Within ML-r²SCAN, the PtRu–amorphous zirconia interface, interfacial oxygen 7 nm⁻² (remark: a learned potential made the glass) is found to have an unrelaxed W<sub>ad</sub> of 2.13 J/m².
Within ML-r2SCAN+U, Cu₂HoIrO₆ (space group C2/m) is found to have an effective mass of electrons of 3.5 m_e.
Within ML-r²SCAN, RhPd14Sb (space group Amm2) is found to have an unscreened plasma frequency of 3.41 eV.
β-Al0.5In0.5GaO3/β-Al0.75Ga1.25O3 on β-Al1.5In0.5O3(−201) was studied in an ML model of a dielectric-dependent hybrid + SOC (remark: this method failed a lab check), where its CBM of β-Al<sub>0.75</sub>Ga<sub>1.25</sub>O<sub>3</sub> relative to β-Al<sub>0.5</sub>In<sub>0.5</sub>GaO<sub>3</sub> equals 0.44 eV.